Estimates, from a fitted model

ScNbBi / ML-estimated total thermal conductivity / 13.5 W/(m K)